None of the values below was calculated or measured; each is a machine-learned estimate of what the named method would yield. Some random noise has been added.

The entry for Bi occupying one O site as a nearest neighbour of Ru substituting for Al in θ-Al2O3 (remark: all defects neutral) records the ML-HSE06 pair binding energy as 1.9 eV.
Density functional theory with ML-r2SCAN puts the relaxed film-substrate work of separation for an overlayer of Cu(111) on orthorhombic perovskite-type NaTaO3(010) with 2.2 Cr atoms per square nanometre at the buried interface (remark: not checked against measurements) at 0.97 J/m2.
Note on anatase TiO2 containing the C_O substitutional defect and the O_i defect as nearest neighbours: binding energy (energy released when two neutral defects form a neutral pair) with ML-HSE06 is about 3.25 eV.
For the defect-defect binding energy for the defect formed when the Mo vacancy captures the Nb adatom in monolayer MoSe2 (remark: all defects neutral), the ML-HSE06 value is about 7.05 eV.
